Learned estimates of DFT results for known or invented materials (not first-principles results):

ML-r2SCAN meta-GGA predicts that a (0 1 2)-oriented surface of Ni₄Ge₃Si (P2₁/m) has an O adsorption energy (r2SCAN) of -0.32 eV.

ML-RPBE predicts that the (10-14) surface of SrTi(SmO3)2 (R-3) has an adsorption energy of atomic hydrogen at the GGA-RPBE level of 0.43 eV.

ML-RPBE gives a (2̄ 1 1)-oriented surface of La₂Pt₆Ga (P1̄) a ΔE_CH₃* (RPBE) of 0.73 eV.

ML-BEEF-vdW, on RPBE's structures predicts that a (0 0 1)-oriented surface of KMgAg₂ (Pmma) has an O adsorption energy (BEEF-vdW) of -0.54 eV.